# Properties predicted by machine learning for real and hypothetical materials

Calculations on Cu and Cs on each other's sites in CsRbCu2TiO4 in Ima2 (charge: 0) with ML-r2SCAN+rVV10 yield an energy to exchange two nearby atoms of 2.5 eV.
Calculations on tetragonal Cs2AgLuBr6 in P-42m, No. 111 with ML-r2SCAN+rVV10 yield a mean electron effective mass of 0.4 m_e.
With ML-HSEsol, we obtain for Ba2CaO2Cl2 in C2/m a predicted band gap of 4.9 eV.
Calculations on a cubic LaMg(110)/orthorhombic Ca3AsN(100) stack with ML-r2SCAN+rVV10 with HSE06 band edges (remark: this method failed a lab check) yield an electron barrier of 0.6 eV.
Calculations on monoclinic Rb2LaYTe4 in P2/m, No. 10 with ML-HSE06 yield a predicted band gap of 2.1 eV.
Calculations on the interface of GaP with Al0.4375Ga0.5625As0.5Sb0.5, (001) orientation, at the in-plane lattice constant of GaAs with ML-HSE06 + spin-orbit coupling (remark: this method failed a lab check) yield a hole barrier from the first layer into the second of -0.7 eV.
Calculations on amorphous Ti76Ta19Si5 oxide with ML-r2SCAN+rVV10 (remark: a learned potential made the glass) yield a formation energy of -3.2 eV/atom.
Calculations on a two-layer Bi2Se3 slab with ML-r2SCAN+rVV10 (remark: this method failed a lab check) yield a work of separation of 0.29 J/m².